According to ML-DFT-r2SCAN, a crystalline AgIr electrode on a-ZrO2 (remark: a learned potential made the glass; this method failed a lab check) has an eWF of 4.53 eV. According to ML-DFT-r2SCAN, Zn3Au on amorphous HfO2 (remark: a learned potential made the glass; this method failed a lab check) has an eWF of 3.89 eV. At the ML-DFT-r2SCAN level, a crystalline Ir3HfN4 electrode on a-ZrO2 (remark: a learned potential made the glass; this method failed a lab check) shows an eWF of 4.38 eV. At the ML-DFT-r2SCAN level, a Ba3Zr electrode on a-HfO2 (remark: a learned potential made the glass; this method failed a lab check) shows an eWF of 3.25 eV. According to ML-DFT-r2SCAN, a Sn3Ir electrode on a-Al2O3 (remark: a learned potential made the glass; this method failed a lab check) has an eWF of 4.24 eV. According to ML-DFT-r2SCAN, Zn3Ru on amorphous HfO2 (remark: a learned potential made the glass; this method failed a lab check) has an eWF of 3.75 eV. According to ML-DFT-r2SCAN, a crystalline TaYN2 electrode on a-HfO2, with 7 interfacial O atoms per nm² (remark: a learned potential made the glass; this method failed a lab check) has an eWF of 3.93 eV. According to ML-DFT-r2SCAN, a crystalline MoNb electrode on a-HfO2 (remark: a learned potential made the glass; this method failed a lab check) has an eWF of 3.89 eV. At the ML-DFT-r2SCAN level, a MoSc electrode on a-SiO2 (remark: a learned potential made the glass; this method failed a lab check) shows an eWF of 3.34 eV. At the ML-DFT-r2SCAN level, a crystalline Nb3MoN4 electrode on a-HfSiO4 (remark: a learned potential made the glass; this method failed a lab check) shows an eWF of 4.04 eV. According to ML-DFT-r2SCAN, a crystalline Mo3YN4 electrode on a-HfO2, with 4.5 interfacial O atoms per nm² (remark: a learned potential made the glass; this method failed a lab check) has an eWF of 4.62 eV. At the ML-DFT-r2SCAN level, a Rh3Os electrode on a-ZrO2 (remark: a learned potential made the glass; this method failed a lab check) shows an eWF of 4.67 eV. At the ML-DFT-r2SCAN level, crystalline CuTiN2 on amorphous HfO2 with 2 O/nm² between them (remark: a learned potential made the glass; this method failed a lab check) shows an eWF of 4.47 eV. According to ML-DFT-r2SCAN, a Pt3Pd electrode on a-HfO2 (remark: a learned potential made the glass; this method failed a lab check) has an eWF of 5.08 eV. At the ML-DFT-r2SCAN level, GaPt on amorphous SiO2 (remark: a learned potential made the glass; this method failed a lab check) shows an eWF of 4.31 eV. According to ML-DFT-r2SCAN, an AlY electrode on a-HfO2 (remark: a learned potential made the glass; this method failed a lab check) has an eWF of 3.31 eV. At the ML-DFT-r2SCAN level, a crystalline Ru3Pt electrode on a-HfO2 (remark: a learned potential made the glass; this method failed a lab check) shows an eWF of 4.78 eV. According to ML-DFT-r2SCAN, crystalline MoZrN2 on amorphous Al2O3 with 2 O/nm² between them (remark: a learned potential made the glass; this method failed a lab check) has an eWF of 4.40 eV. According to ML-DFT-r2SCAN, a crystalline PtZn electrode on a-ZrO2 (remark: a learned potential made the glass; this method failed a lab check) has an eWF of 4.49 eV. At the ML-DFT-r2SCAN level, largely disordered TiY on amorphous Al2O3 (remark: a learned potential made the glass; this method failed a lab check) shows an eWF of 3.26 eV. At the ML-DFT-r2SCAN level, a crystalline PtTa electrode on a-Al2O3, with 4.5 interfacial O atoms per nm² (remark: a learned potential made the glass; this method failed a lab check) shows an eWF of 4.83 eV. At the ML-DFT-r2SCAN level, a crystalline V3ZrN4 electrode on a-Al2O3, with 7 interfacial O atoms per nm² (remark: a learned potential made the glass; this method failed a lab check) shows an eWF of 5.50 eV. According to ML-DFT-r2SCAN, a crystalline MoAlN2 electrode on a-ZrO2 (remark: a learned potential made the glass; this method failed a lab check) has an eWF of 3.65 eV. At the ML-DFT-r2SCAN level, a largely disordered W3Cr electrode on a-Al2O3 (remark: a learned potential made the glass; this method failed a lab check) shows an eWF of 4.22 eV.